Task: estimate the ML-r2SCAN+rVV10 result for Au(001) on MgTiO3(0001) (ilmenite structure) (remark: this method failed a lab check).
Answer: work of separation 0.77 J/m^2

Task: estimate the ML-r2SCAN+rVV10 result for RuAl(110) on TiAl-ended Ti3AlN(001) (antiperovskite structure) (remark: this method failed a lab check).
Answer: work of separation 4.02 J/m^2

Q: What does ML-r2SCAN+rVV10 give for Ta(110)/Si-terminated Ti3SiC2(0001) (312 MAX structure) (remark: this method failed a lab check)?
A: The work of separation is 5.00 J/m^2.

Task: estimate the ML-r2SCAN+rVV10 result for Zn(0001)/NaCl(001) (rock salt structure) (remark: this method failed a lab check).
Answer: work of separation 0.29 J/m^2